Estimated by a model fitted to DFT

Q: What does ML-HSE06 hybrid DFT give for the yttrium–arsenic complex (Y_Zr–As_Zr) in monoclinic zirconium dioxide [P2₁/c, no. 14]?
A: The association energy (neutral defects, energy cost of separating the pair) is 3.42 eV.

Task: estimate the ML-HSE06 hybrid DFT result for the iron–indium complex (Feᵢ–In_Al) in α-aluminum oxide (remark: shallow levels aren't counted).
Answer: acceptor ionization energy (0/1−) 7.45 eV

Q: What does ML-predicted HSE06 hybrid DFT give for the tungsten–silver complex (W_Hf–Ag_Hf) in baddeleyite-type hafnia?
A: The association energy ((Ag_Hf-W_Hf)¹⁻ formed from Ag_Hf³⁻ + W_Hf²⁺, energy cost of separating the pair) is 1.75 eV.

Task: estimate the surrogate HSE06 hybrid DFT result for the lithium–phosphorus complex (Liᵢ–P_Si) in 3C-silicon carbide [F4̄3m, no. 216].
Answer: association energy (neutral defects, energy cost of separating the pair) -0.53 eV

Q: What does ML-predicted HSE06 hybrid DFT give for the strontium–manganese complex (Sr_Al–Mn_Al) in wurtzite aluminum nitride (remark: shallow levels aren't counted)?
A: The (1−/2−) double acceptor level above the valence band is 3.17 eV.

Q: What does ML-predicted HSE06 hybrid DFT give for the zirconium–zinc complex (Zr_Si–Zn_Si) in low quartz (silicon dioxide)?
A: The association energy ((Zn_Si-Zr_Si)¹⁺ formed from Zn_Si¹⁺ + Zr_Si⁰, energy cost of separating the pair) is 0.58 eV.